Neural-network predictions for known or invented materials

When Ge<sub>0.21</sub>As<sub>0.37</sub>Se<sub>0.17</sub>S<sub>0.25</sub> glass is calculated with ML-HSE06 hybrid DFT (remark: a learned potential made the glass), the predicted band gap (tail states excluded) is 2.05 eV.
We ran ML-r2SCAN+rVV10 on Al<sub>0.6</sub>Si<sub>0.33</sub>Mg<sub>0.07</sub>O<sub>1.63</sub> glass (remark: a learned potential made the glass) and found that its mass per unit volume is 2.83 g/cm^3.
We ran ML-r2SCAN meta-GGA on K<sub>12</sub>Ti<sub>4</sub>SiO<sub>16</sub> (space group No. 62) and found that its predicted E<sub>g</sub> is 4.09 eV.
When W<sub>0.51</sub>Fe<sub>0.38</sub>Al<sub>0.11</sub> glass is calculated with ML-r2SCAN meta-GGA (remark: a learned potential made the glass), the mass per unit volume is 13.80 g/cm^3.
When orthorhombic YF<sub>3</sub>(010) on rhombohedral KPrO<sub>2</sub>(10-14) is calculated with ML-r2SCAN+rVV10 with HSE06 band edges (remark: 4f levels left out), the E<sub>v</sub>(YF<sub>3</sub>) - E<sub>v</sub>(KPrO<sub>2</sub>) is -4.43 eV.
When trigonal Mg<sub>4</sub>Nb<sub>2</sub>O<sub>9</sub>(0001) on TiO<sub>2</sub>(100) [P4<sub>2</sub>/mnm] is calculated with ML-r2SCAN+rVV10 with HSE06 band edges, the E<sub>v</sub>(Mg<sub>4</sub>Nb<sub>2</sub>O<sub>9</sub>) - E<sub>v</sub>(TiO<sub>2</sub>) is 1.79 eV.
We ran ML-r2SCAN with HSE06 band edges on As on S's site in SrAg2TiS4 (space group I222) (remark: further charges may be stable) and found that its trap level E<sub>t</sub> − E<sub>v</sub> (0/−) is 0.09 eV.
When a V<sub>As</sub> center in BaCa<sub>3</sub>Be<sub>8</sub>As<sub>8</sub> (space group No. 164) is calculated with ML-DD-RSH-CAM (remark: further charges may be stable), the trap level E<sub>t</sub> − E<sub>v</sub> (0/−) is 1.21 eV.